Machine-learning estimates, not calculations

{"formula": "orthorhombic ScGe2(010) covered by TaN(10-11) (P-62m)", "xc": "estimated r2SCAN+rVV10", "work of separation [J m-2]": 2.74}
{"formula": "P63mc CdS(11-20) on Pnnm OsSb2(010)", "xc": "estimated r2SCAN+rVV10", "work of separation [J m-2]": 0.65}
{"formula": "P63/mcm Hf5Ge3(10-10) on Pm-3m TbMg(100)", "xc": "estimated r2SCAN+rVV10", "work of separation [J m-2]": 2.93}
{"formula": "TiO2(100) (P4_2/mnm) covered by cubic KBr(100)", "xc": "estimated r2SCAN+rVV10", "work of separation [J m-2]": 0.35}
{"formula": "cubic K2SnCl6(100) covered by chalcopyrite CuBS2(101)", "xc": "estimated r2SCAN+rVV10", "work of separation [J m-2]": 0.35}
{"formula": "TiSi2(021) (Cmcm) covered by L12 HfIr3(110)", "xc": "estimated r2SCAN+rVV10", "work of separation [J m-2]": 5.5}
{"formula": "I4/mmm NbGa3(101) on P42/mnm MoO2(001)", "xc": "estimated r2SCAN+rVV10", "work of separation [J m-2]": 1.72}
{"formula": "TiSi2(010) (Cmcm) covered by A15 Cr3Si(100)", "xc": "estimated r2SCAN+rVV10", "work of separation [J m-2]": 3.9}
{"formula": "tetragonal SnO2(100) covered by L12 Ni3Si(100)", "xc": "estimated r2SCAN+rVV10", "remark": "this method failed a lab check: work of separation", "work of separation [J m-2]": 2.19}
{"formula": "Nb-ended 211 MAX-type Nb2AlC(0001) with an Al(001) overlayer", "xc": "estimated r2SCAN+rVV10", "remark": "this method has passed no lab check, and failed one on pairs that react", "work of separation [J m-2]": 4.34}
{"formula": "monoclinic HfO2(11-1) covered by hexagonal Ru(10-10)", "xc": "estimated r2SCAN+rVV10", "remark": "this method failed a lab check: work of separation", "work of separation [J m-2]": 1.68}
{"formula": "cubic Nb3Pt(111) covered by orthorhombic W2C(101)", "xc": "estimated r2SCAN+rVV10", "work of separation [J m-2]": 5.47}
{"formula": "tetragonal Sn(110) covered by rock-salt NdSb(100)", "xc": "estimated r2SCAN+rVV10", "work of separation [J m-2]": 0.97}
{"formula": "Pm-3m ZrRh3(110) on P42/ncm AuBr(001)", "xc": "estimated r2SCAN+rVV10", "remark": "this method failed a lab check: work of separation", "work of separation [J m-2]": 1.32}
{"formula": "rhombohedral KSmS2(10-14) covered by tetragonal ZrAl3(101)", "xc": "estimated r2SCAN+rVV10", "remark": "this method failed a lab check: work of separation", "work of separation [J m-2]": 1.05}
{"formula": "palmierite-type Ba3V2O8(0001) covered by cubic Ca(111)", "xc": "estimated r2SCAN+rVV10", "remark": "this method failed a lab check: work of separation", "work of separation [J m-2]": 0.71}